1. Cu2NiO4 [I41/a], Zn on Ni's site: ML-HSE06 (remark: further charges may be stable) transition level above valence band (0/-1) 1.78 eV